Estimated by a model fitted to DFT

Q: What does ML-predicted r2SCAN+rVV10 give for BiCuS2(001) on CaSe(100)?
A: The work of separation per unit area is 0.5 J/m^2.

Q: What does ML-predicted r2SCAN+rVV10 give for TbHg(111) on Ti3InN(111)?
A: The work of separation per unit area is 2.8 J/m^2.

Q: What does ML-predicted r2SCAN+rVV10 give for Cu2SnTe3(010) on Bi2Se3(0001) (remark: this method failed a lab check: work of separation)?
A: The work of separation per unit area is 0.2 J/m^2.

Q: What does ML-predicted r2SCAN+rVV10 give for In(101) on ZnTe(111)A (remark: this method failed a lab check: work of separation)?
A: The work of separation per unit area is 0.5 J/m^2.

Q: What does ML-predicted r2SCAN+rVV10 give for LiPb(11-20) on rhombohedral BaTiO3(11-20) (remark: this method failed a lab check: work of separation)?
A: The work of separation per unit area is 0.8 J/m^2.

Task: estimate the ML-predicted r2SCAN+rVV10 result for NbO(110) on Rh2S3(010) (remark: this method failed a lab check: work of separation).
Answer: work of separation per unit area 3.3 J/m^2

Q: What does ML-predicted r2SCAN+rVV10 give for Mo(110)/rutile-structured IrO2(101) (remark: this method has passed no lab check, and failed one on pairs that react)?
A: The interface separation energy is 4.9 J/m^2.

Task: estimate the ML-predicted r2SCAN+rVV10 result for trigonal Si3N4(10-10) on MnS(100).
Answer: work of separation per unit area 1.5 J/m^2

Task: estimate the ML-predicted r2SCAN+rVV10 result for TiO2(110) [P42/mnm] on NaI(110).
Answer: work of separation per unit area 0.6 J/m^2

Task: estimate the ML-predicted r2SCAN+rVV10 result for LaZn(110) on BiGaO3(001) (remark: this method failed a lab check: work of separation).
Answer: work of separation per unit area 2.3 J/m^2

Task: estimate the ML-predicted r2SCAN+rVV10 result for TiN(001) on BN(0001) (layered boron nitride structure) (remark: this method failed its lab check).
Answer: interface separation energy 0.4 J/m^2

Q: What does ML-predicted r2SCAN+rVV10 give for Ce(111)/B-terminated aluminium diboride-structured TiB2(0001) (remark: this method has passed no lab check, and failed one on pairs that react)?
A: The interface separation energy is 5 J/m^2.

Task: estimate the ML-predicted r2SCAN+rVV10 result for Nb4O5(101) on Ag2BaS2(10-11) (remark: this method failed a lab check: work of separation).
Answer: work of separation per unit area 1.7 J/m^2

Q: What does ML-predicted r2SCAN+rVV10 give for CuInS2(101) on cubic CdSe(110)?
A: The work of separation per unit area is 0.7 J/m^2.

Q: What does ML-predicted r2SCAN+rVV10 give for Mg(0001)/In2O3(11−20) (corundum type) (remark: this method failed a lab check: a work of adhesion's change between two substrates)?
A: The interface separation energy is 2.1 J/m^2.

Task: estimate the ML-predicted r2SCAN+rVV10 result for Fm-3m BaS(100) on P4/nmm AgLaOS(001).
Answer: work of separation per unit area 1.1 J/m^2

Q: What does ML-predicted r2SCAN+rVV10 give for PtTe2(0001) on TaSe3(001)?
A: The work of separation per unit area is 0.4 J/m^2.

Task: estimate the ML-predicted r2SCAN+rVV10 result for I4/m Hf5Te4(100) on I41md NbAs(001).
Answer: work of separation per unit area 2 J/m^2

Task: estimate the ML-predicted r2SCAN+rVV10 result for SrHg(100) on CoAsS(010) (remark: this method failed a lab check: work of separation).
Answer: work of separation per unit area 2 J/m^2

Q: What does ML-predicted r2SCAN+rVV10 give for Al(001)/monoclinic tungsten trioxide-structured WO3(−101) (remark: this method failed a lab check: a work of adhesion's change between two substrates)?
A: The interface separation energy is 1.2 J/m^2.

Q: What does ML-predicted r2SCAN+rVV10 give for C2/m AlWO4(20-1) on Pm-3m CsCl(110)?
A: The work of separation per unit area is 0.3 J/m^2.

Task: estimate the ML-predicted r2SCAN+rVV10 result for VH2(111) on Al5C3N(0001) (remark: this method failed a lab check: work of separation).
Answer: work of separation per unit area 0.8 J/m^2

Task: estimate the ML-predicted r2SCAN+rVV10 result for P4/mmm PdHg(110) on Pmn21 Cu3PSe4(010) (remark: this method failed a lab check: work of separation).
Answer: work of separation per unit area 0.9 J/m^2

Q: What does ML-predicted r2SCAN+rVV10 give for NbO(100) on Sr(10-10)?
A: The work of separation per unit area is 2.2 J/m^2.